Surrogate-model predictions

ML-estimated HSE06 predicts that Cu migration by the vacancy mechanism in SiC [P63mc] (4H, on Si's site, paired with a vacancy of Si, charge +1) has an energy barrier for diffusion (excluding formation) of 4.47 eV.
ML-HSE06 gives interstitial Sn in charge state +2 in ZrSiO4 [I41/amd] (zircon-type) a kinetic barrier to long-range diffusion of 0.69 eV.
ML-r2SCAN gives He_int carrying total charge 0 in ZnTe (zinc-blende) a migration energy of 0.64 eV.
surrogate r2SCAN predicts that vacancy-assisted O on W sites (with V_W) in W [Im-3m] (bcc) has a migration barrier of 1.78 eV.